Surrogate-model predictions

{"compound": "3C-SiC", "space_group": "F-43m", "system": "nearest-neighbor pair of Pt at a Si site and C at a Si site", "method": "surrogate HSE06", "binding energy (positive if they attract) (C_Si(0) + Pt_Si(-1) → C_Si–Pt_Si(-1)) [eV]": 0.33}
{"compound": "zinc-blende GaAs", "space_group": "F-43m", "system": "N_i-O_i pair", "method": "ML-predicted HSE06", "binding energy (positive if they attract) (between neutral defects) [eV]": 0.66}